Approximate values: calculated results with some random noise added.

Question: For the Ta–Y complex (Ta_Hf–Y_Hf) in ordered Hf0.5Zr0.5O2 (Pc, ordered alloy structure), what is the transition level ε(0/+) measured from the VBM in approximate r2SCAN? Answer: 0.38 eV.
We report the approximate HSE06 transition level ε(−/+) measured from the VBM for S on N's site in BN (F-43m) (remark: at or just beyond a band edge in HSE06) as 5.8 eV.
With exchange and correlation described by approximate HSE06, the transition level ε(5+/7+) measured from the VBM for C on O's site next to F on O's site in HfO2 (Pca21) (remark: the host may rearrange around C_O–F_O(+7); C_O–F_O(+7) may not be converged; the host may rearrange around C_O–F_O(+5); C_O–F_O(+5) may not be converged) is 1.95 eV.
We report the approximate r2SCAN transition level ε(0/2+) measured from the VBM for the H–H complex (H_i–H_i) in zircon-type ZrSiO4 as 2.99 eV.
In approximate HSE06, the transition level ε(2−/0) measured from the VBM associated with F on O's site next to N on O's site in cubic Y2O3 (Ia-3) is 5.6 eV.
Approximate PBE0 | P at the Si position in α-quartz SiO2 | transition level ε(−/+) measured from the VBM | about 6.33 eV
In the approximate r2SCAN description of B on Ga's site next to a vacancy of Ga in zinc-blende GaAs (F-43m) (remark: B_Ga–v_Ga can rearrange into a lower defect), the transition level ε(2−/−) measured from the VBM is -0.15 eV.
For the S–Sr complex (S_O–Sr_Hf) in baddeleyite-type HfO2 (remark: S_O–Sr_Hf(+4) may not be converged), the transition level ε(2+/4+) measured from the VBM at the approximate HSE06 level of theory is about 1.8 eV.
At the approximate HSE06 level, the transition level ε(0/+) measured from the VBM for the Ge–N complex (Ge_Y–N_O) in cubic Y2O3 is 1.58 eV.
With exchange and correlation described by approximate HSE06, the transition level ε(3−/2−) measured from the VBM for a tungsten divacancy (v_W–v_W) in 2H-WSe2 (remark: v_W–v_W(-3) may not be converged) is about 1.3 eV.
Estimated transition level ε(−/0) measured from the VBM for the Ga–Sr complex (Ga_Zr–Sr_Zr) in m-ZrO2 (remark: the host may rearrange around Ga_Zr–Sr_Zr(0); the host may rearrange around Ga_Zr–Sr_Zr(-1)) (approximate PBE0): 0.8 eV.
Estimated transition level ε(3+/4+) measured from the VBM for C on O's site next to Ga on Al's site in alpha-Al2O3 (R-3c) (remark: C_O–Ga_Al(+4) may not be converged) (approximate HSE06): 1.84 eV.
The approximate PBE0 prediction for the transition level ε(+/3+) measured from the VBM of the C–Sc complex (C_O–Sc_Zr) in monoclinic ZrO2 (remark: C_O–Sc_Zr(+3) has rearranged away from the named sites) is about 3.4 eV.
In the approximate HSE06 description of the Al–Y complex (Al_Hf–Y_Hf) in baddeleyite-type HfO2 (remark: the host may rearrange around Al_Hf–Y_Hf(0)), the transition level ε(2−/0) measured from the VBM is 1.90 eV.
